# Machine-learning estimates for real and hypothetical materials (not first-principles results)

Formula & Space group & Functional & Δn(λ → ∞) \\
\hline
RbAg2IrBr6 & R-3, rhombohedral & ML-r2SCAN+rVV10 shifted to the HSE06 gap & 0.05 \\
Ba2Ga2Ti4O13 & C2/m, monoclinic & ML-r2SCAN shifted to the HSE06 gap & 0.08 \\
CaCuF6 & R-3, rhombohedral & ML-r2SCAN shifted to the HSE06 gap & 0.07 \\
Cs2KInCl6 & P21/c & ML-r2SCAN+rVV10 shifted to the HSE06 gap & 0.0024 \\
ZnSb2 & Pna2_1, orthorhombic & ML-r2SCAN shifted to the HSE06 gap & 0.10 \\
C2H8N8O6Ba & C2/c, monoclinic & ML-r2SCAN+rVV10 shifted to the HSE06 gap & 0.3 \\
CsKLi3AuO4 & C2/m, monoclinic & ML-r2SCAN shifted to the HSE06 gap & 0.21 \\
Ga16H12Ag2N8 & P42/mnm & ML-r2SCAN+rVV10 shifted to the HSE06 gap & 0.04 \\